# Output of a DFT surrogate for known or invented materials (not simulated directly)

At the ML-r²SCAN level, Cs4HfPa2S12U (P312, No. 149) (remark: without LO-TO splitting) shows a maximum zone-center phonon frequency (no LO-TO splitting) of 374 1/cm.
According to ML-r2SCAN+rVV10, Fr4MgZnCd2P4 (F-43m) (remark: without LO-TO splitting) has a maximum zone-center phonon frequency (no LO-TO splitting) of 292 1/cm.
According to ML-r²SCAN, O29P6Se3Ti4 (Immm, No. 71) (remark: without LO-TO splitting) has a maximum zone-center phonon frequency (no LO-TO splitting) of 1244 1/cm.
According to ML-r²SCAN, LaO6RhSr3 (R-3c, No. 167) (remark: without LO-TO splitting) has a maximum zone-center phonon frequency (no LO-TO splitting) of 558 1/cm.